Neural-network predictions for materials that may not exist

Q: What does ML-r²SCAN+rVV10 give for Si5Se6 (F-43m)?
A: The average linear thermal expansion coefficient at room temperature is 10.3 ppm/°C.

Q: What does ML-r²SCAN, quasi-harmonic to first order give for Ga3 Ge2 Ta8 Ti6 (P1)?
A: The direction-averaged linear expansion coefficient αL(300 K) computed with the r2SCAN functional is 7.4 ppm/°C.